At the ML-r2SCAN+rVV10 with HSE06 band edges level, tetragonal Ba₃TiS₅(001) with a cubic TiCoSb(110) overlayer shows a valence band lineup (TiCoSb measured from Ba₃TiS₅) of 0.8 eV.

According to ML-r2SCAN+rVV10 with HSE06 band edges, orthorhombic Ta₃N₅(001) with a tetragonal MgF₂(110) overlayer has a valence band lineup (MgF₂ measured from Ta₃N₅) of -5.3 eV.

According to ML-r2SCAN+rVV10 with HSE06 band edges, cubic C(111) with a tetragonal SnO₂(100) overlayer has a valence band lineup (SnO₂ measured from C) of -1.4 eV.

At the ML-r2SCAN+rVV10 with HSE06 band edges level, cubic MgS(100) with a half-Heusler TaRuSb(110) overlayer shows a valence band lineup (TaRuSb measured from MgS) of 2.3 eV.

According to ML-r2SCAN+rVV10 with HSE06 band edges, monoclinic V₂O₅(001) with a cubic Cu₃NbS₄(110) overlayer has a valence band lineup (Cu₃NbS₄ measured from V₂O₅) of 2.0 eV.

At the ML-r2SCAN+rVV10 with HSE06 band edges level, orthorhombic Bi₂TeO₅(100) with a rhombohedral KLaO₂(101̄4) overlayer shows a valence band lineup (KLaO₂ measured from Bi₂TeO₅) of 0.0 eV.

According to ML-r2SCAN+rVV10 with HSE06 band edges, cubic BaSnO₃(110) with an orthorhombic Na₂S₅(110) overlayer, coincidence cell 2 has a valence band lineup (Na₂S₅ measured from BaSnO₃) of 1.8 eV.

At the ML-r2SCAN+rVV10 with HSE06 band edges level, cubic GaP(110) with an orthorhombic BaZnOS(110) overlayer shows a valence band lineup (BaZnOS measured from GaP) of -0.6 eV.